an ML model of a dielectric-dependent hybrid with spin–orbit coupling gives β-Al0.75Ga1.25O3/β-Al0.5In0.25Ga1.25O3 on β-In0.25Ga1.75O3(010) (remark: this method failed a lab check) a conduction band offset of the second layer with respect to the first layer of -0.48 eV.

ML-r2SCAN+rVV10 with HSE06 band edges gives h-BN monolayer contacted by Tl (0001) (remark: this method failed a lab check) an n-type barrier height of 2.17 eV.